Estimated by a model fitted to DFT

Ti(0001) on BaSO4(100) (baryte structure) by ML-estimated r²SCAN+rVV10 (remark: this method failed a lab check: a work of adhesion's change between two substrates) => work of separation 1.1 J/m²
antifluorite magnesium silicide (110) on α-BiTaO4(010) by ML-estimated r²SCAN+rVV10 => work of separation 0.9 J/m²
hexagonal zinc(0001) on rhombohedral calcium cyanamide (11-20) by ML-estimated r²SCAN+rVV10 (remark: this method failed a lab check: work of separation) => work of separation 0.6 J/m²
I41/amd Mo2N(101) on Pnma SrIn2O4(101) by ML-estimated r²SCAN+rVV10 (remark: this method failed a lab check: work of separation) => work of separation 2.4 J/m²
L12 NbRh3(110) on tetragonal tin dioxide (110) by ML-estimated r²SCAN+rVV10 (remark: this method failed a lab check: work of separation) => work of separation 2.1 J/m²
1T-PdTe2(0001) on tetragonal indium bismuthide (102) by ML-estimated r²SCAN+rVV10 => work of separation 0.5 J/m²
cubic BaMoO3(100) on trigonal magnesium iodide (01-11) by ML-estimated r²SCAN+rVV10 (remark: this method failed a lab check: work of separation) => work of separation 0.9 J/m²
fcc aluminum(111) on TiSi2-type RuAl2(111) by ML-estimated r²SCAN+rVV10 (remark: this method failed a lab check: work of separation) => work of separation 2.2 J/m²
ilmenite-type calcium stannate (01-12) on orthorhombic indium monosulfide (101) by ML-estimated r²SCAN+rVV10 => work of separation 1 J/m²
P21/m TiS3(001) on P-3m1 Ba3MgNb2O9(11-20) by ML-estimated r²SCAN+rVV10 => work of separation 0.4 J/m²
MAX-phase Ti2GaN(10-10) on cubic tantalum carbide (100) by ML-estimated r²SCAN+rVV10 => work of separation 1.5 J/m²
cubic MgAu(110) on hexagonal Zr5Si3(10-10) by ML-estimated r²SCAN+rVV10 => work of separation 2.8 J/m²
orthorhombic chrome carbide (001) on tetragonal Pd4Se(100) by ML-estimated r²SCAN+rVV10 => work of separation 4.4 J/m²
Fm-3m SrCl2(110) on I222 Ag2BaSnSe4(001) by ML-estimated r²SCAN+rVV10 => work of separation 0.4 J/m²
hexagonal niobium nitride (10-10) on tetragonal tin(101) by ML-estimated r²SCAN+rVV10 => work of separation 1.2 J/m²
FeB-type zirconium monogermanide (010) on orthorhombic Sr3GeO(010) by ML-estimated r²SCAN+rVV10 (remark: this method failed a lab check: work of separation) => work of separation 1.5 J/m²